cubic Ba$_6$CeO$_8$ in Fm$\bar{3}$m, #225, T = 300 K | ML-r2SCAN meta-GGA | isotopically pure lattice thermal conductivity 1.64 W/(m K)
monoclinic FO$_4$PTi in C2/c, #15, T = 300 K | ML-r2SCAN meta-GGA | isotopically pure lattice thermal conductivity 6.6 W/(m K)
triclinic S$_3$SeTl$_2$Zn in P1, #1, T = 300 K | ML-r2SCAN+rVV10 | isotopically pure lattice thermal conductivity 2.05 W/(m K)
Ba8MgBe3Sb4As4 in C2, temperature: 300 | ML-r2SCAN meta-GGA | mean lattice thermal conductivity with one isotope of each element at 300 K by the Boltzmann equation in r2SCAN 1.18 W/(m K)
trigonal In$_2$O$_{13}$SrV$_4$ in P321, #150, T = 300 K | ML-r2SCAN+U | isotopically pure lattice thermal conductivity 1.64 W/(m K)
orthorhombic SiTe$_3$ in Pna2$_1$, #33, T = 300 K | ML-r2SCAN+rVV10 | isotopically pure lattice thermal conductivity 0.97 W/(m K)
GaAlSi2As2 in Pmn21, temperature: 300 | ML-r2SCAN meta-GGA | mean lattice thermal conductivity with one isotope of each element at 300 K by the Boltzmann equation in r2SCAN 44 W/(m K)
Zn2Ga4Sn2AsN7 in Cm, temperature: 300 | ML-r2SCAN+rVV10 | mean lattice thermal conductivity with one isotope of each element at 300 K by the Boltzmann equation in r2SCAN 52 W/(m K)
triclinic Ca$_4$Hf$_5$S$_{20}$Sr$_6$ in P1, #1, temperature: 300 | ML-r2SCAN meta-GGA | mean lattice thermal conductivity with one isotope of each element at 300 K by the Boltzmann equation in r2SCAN 1.31 W/(m K)
monoclinic Ca$_2$N$_3$Nb in C2/c, #15, T = 300 K | ML-r2SCAN meta-GGA | isotopically pure lattice thermal conductivity 5.2 W/(m K)
Cd9ZnTe8SeS in R3m, at a temperature of 300 K | ML-r2SCAN+rVV10 | isotopically pure lattice thermal conductivity 2.95 W/(m K)
rhombohedral Br$_3$Yb in R$\bar{3}$, #148, T = 300 K | ML-r2SCAN+rVV10 | isotopically pure lattice thermal conductivity 1.21 W/(m K)
orthorhombic CaCdP$_2$Sr in Cmc2$_1$, #36, T = 300 K | ML-r2SCAN+rVV10 | isotopically pure lattice thermal conductivity 2.68 W/(m K)
monoclinic C$_{12}$H$_{14}$N$_6$O in Cc, #9, T = 300 K | ML-r2SCAN+rVV10 | isotopically pure lattice thermal conductivity 1.36 W/(m K)
NaZn4P3 in R-3m, temperature: 300 | ML-r2SCAN meta-GGA | mean lattice thermal conductivity with one isotope of each element at 300 K by the Boltzmann equation in r2SCAN 1.95 W/(m K)
monoclinic BiK$_{12}$Pu$_7$Se$_{24}$Tl$_4$ in C2/m, #12, T = 300 K | ML-r2SCAN+rVV10 | isotopically pure lattice thermal conductivity 0.73 W/(m K)